crystal, space group, case, theory, lattice thermal conductivity κL for 100 nm grains [W m⁻¹ K⁻¹]
nickel(II) niobate, "P21/c, No. 14", at 300 K, ML-r²SCAN, 3.7
Al2Zn2PN5, "Cc, No. 9", at 300 K, ML-r2SCAN+rVV10, 11
MgSnTeO6, P-31c, at 300 K, ML-r²SCAN, 6
Bi2CrSbO7, "R3c, No. 161", at 300 K, ML-r²SCAN, 2.1